Estimates, from a fitted model

For each compound: ML-estimated Debye temperature Θ_D [K]; ML-estimated formation energy [eV/atom]; ML-estimated melting point [K]; ML-estimated bulk modulus [GPa]
Fe<sub>2</sub>SbS<sub>2</sub>: 353, -0.45, 1300, 84
CoB6: 966, -0.12, 1800, 224
Fe<sub>2</sub>GdB<sub>2</sub> (I4/mmm, tetragonal): 455, -0.40, 1800, 111
Nb<sub>6</sub>Co<sub>6</sub>Ge: 408, -0.27, 1700, 223
KBaF3: 281, -3.67, 1300, 40.1
Cu<sub>0.67</sub>Pd<sub>0.33</sub>Te<sub>2</sub>: 200, -0.17, 850, 53
Ru<sub>4</sub>YSb<sub>12</sub>: 271, -0.33, 1400, 100
Zn<sub>0.81</sub>Cd<sub>0.19</sub>S: 310, -0.99, 1700, 73
Mn<sub>0.21</sub>Cd<sub>0.79</sub>O: 351, -1.48, 1500, 146
Al5Ni2: 550, -0.44, 1300, 124
VNb<sub>2</sub>: 291, -0.03, 2200, 166
Sn<sub>0.4</sub>Te<sub>0.07</sub>Pb<sub>0.93</sub>Se<sub>0.6</sub>: 155, -0.33, 840, 40.9
FeNb<sub>2</sub>Ti (Im-3m, cubic): 352, -0.11, 1800, 174
Mn13Pt126: 250, -0.13, 1800, 258
NaZnVS4 (Pnma): 242, -0.97, 950, 25.9
Tm<sub>0.99</sub>Ni<sub>0.01</sub>N<sub>6.2</sub>: 304, 0.05, 760, 40.1
Sn<sub>3</sub>Rb: 154, -0.25, 700, 19.7
Ru<sub>4</sub>Bi<sub>12</sub>La: 173, -0.14, 1000, 79
Al<sub>3</sub>RhGd<sub>10</sub>: 205, -0.40, 1300, 48.9
Pd<sub>0.05</sub>Sc<sub>0.95</sub>As: 368, -1.43, 2200, 87
Ga<sub>2</sub>ZnY: 344, -0.56, 1200, 77
RuMn<sub>2</sub>Sr<sub>2</sub>Se<sub>2</sub>O<sub>4</sub>: 282, -1.96, 1500, 79
IrS3: 391, -0.48, 1400, 126
Cr<sub>2</sub>NbPrGe<sub>2</sub>: 337, -0.47, 1600, 110